Rough figures, taken from calculations and perturbed at random

1. La2O3 in P-3m1, diffusing Ca interstitials in charge state +2, hexagonal: approximate r2SCAN diffusion barrier (within the (0 0 1) plane) 1.69 eV
2. zinc-blende ZnSe, B in interstitial configuration, q = +1: approximate r2SCAN rate-limiting migration barrier (in all three dimensions) 0.58 eV